crystal  method  interface dipole potential [eV]
SiC(110) (F-43m) with a KBiS2(10-14) overlayer  ML-r²SCAN+rVV10  -1.66
MgO(100) with a Ga2AsP(001) [zincblende (100)] overlayer  ML-r²SCAN+rVV10  1.70
F-43m CdS(111)A on P4/nmm BaHCl(001), fit 3  ML-r²SCAN+rVV10  0.06
Pm-3m VIr3(110) on Fm-3m K2S(110)  ML-r²SCAN+rVV10  2.88
RbTbS2(10-14) with a BeF2(10-11) overlayer  ML-r²SCAN+rVV10  1.55
Si3Ge(112) [diamond structure (110)] with a SrHfO3(010) overlayer  ML-r²SCAN+rVV10  -2.08
LaSF(001) with a TiN(100) overlayer, lattice match 2  ML-r²SCAN+rVV10  -1.51
trigonal SiO2(10-11) with a CuRhO2(10-14) overlayer, lattice match 3  ML-r²SCAN+rVV10  -2.34
CuAlTe2(001) with a Sr3GeO(100) overlayer, lattice match 2  ML-r²SCAN+rVV10  -3.00
CaCd2P2(0001) with a Ti(0001) overlayer  ML-r²SCAN+rVV10  1.39
BaSnO3(100) with a MgI2(01-11) overlayer  ML-r²SCAN+rVV10  1.46
Fm-3m Fe3Si(111) on I222 Ag2BaSnSe4(010)  ML-r²SCAN+rVV10  -1.02
Pm-3m Na3OCl(110) on P3121 AsPO4(10-10)  ML-r²SCAN+rVV10  -3.05
KAs(001) with a PbSe(100) overlayer  ML-r²SCAN+rVV10  1.84
Cu2HgSiS4(010) with a Nb2O5(100) overlayer  ML-r²SCAN+rVV10  0.04
Zn2SnO4(001) [spinel (100)] with a Sc2C(0001) overlayer  ML-r²SCAN+rVV10  0.29
PbZrO3(001) with a CaCN2(01-12) overlayer, lattice match 2  ML-r²SCAN+rVV10  -0.07
PbTe(100) with a W2B(001) overlayer  ML-r²SCAN+rVV10  1.07
Im-3m Cr(111) on P213 RuSi(110)  ML-r²SCAN+rVV10  -1.73
Ga2AsP(001) [zincblende (100)] with a hexagonal CdSe(10-10) overlayer  ML-r²SCAN+rVV10  0.41
Cu2ZnSnSe4(100) with a Sr3Ti2O7(001) overlayer  ML-r²SCAN+rVV10  -1.04
SrF2(110) with an AgAlSe2(101) overlayer, lattice match 4  ML-r²SCAN+rVV10  2.02
LaOS(201) with a CaZn2P2(0001) overlayer  ML-r²SCAN+rVV10  0.89
GaAs(100) with a CaSb2O6(11-20) overlayer  ML-r²SCAN+rVV10  0.18
Mg4Ta2O9(0001) with a La2Si2O7(001) overlayer  ML-r²SCAN+rVV10  0.92
InGaO3(0001) with a RbErO2(0001) overlayer, lattice match 4  ML-r²SCAN+rVV10  -2.98
CaO2(001) with a HfS2(0001) overlayer  ML-r²SCAN+rVV10  0.21
CaSe(100) with a RbF(100) overlayer  ML-r²SCAN+rVV10  -2.60
Ge2As2Te5(0001) with a Ge(111) overlayer  ML-r²SCAN+rVV10  0.32
rhombohedral Ga2O3(10-11) with a Rb2PtC2(11-20) overlayer  ML-r²SCAN+rVV10  -2.64
R-3m BaTiF6(11-20) on Fddd RuGa2(111)  ML-r²SCAN+rVV10  -0.14
BeO(0001)A with a LaMg3(100) overlayer  ML-r²SCAN+rVV10  0.57